Estimates, from a fitted model

# ML-estimated static dielectric constant; ML-estimated total thermal conductivity [W/(m K)]
K<sub>2</sub>Mg<sub>2</sub>GeCl<sub>8</sub> 7.6, 0.79
Ca3BaPtO6 (R-3c, rhombohedral) 13.7, 1.81
TiCuO<sub>3</sub> 19.1, 4.08
BaSbO<sub>2</sub>As 17.6, 1.67
KNdO<sub>2</sub> 13.8, 4.03
SrZrP<sub>2</sub>O<sub>8</sub> 9.9, 2.95
CoAlO<sub>3</sub> 10.8, 11.4
Sr<sub>0.04</sub>Ba<sub>1.96</sub>HoNbCe<sub>0.018</sub>O<sub>6.04</sub> 39.8, 2.80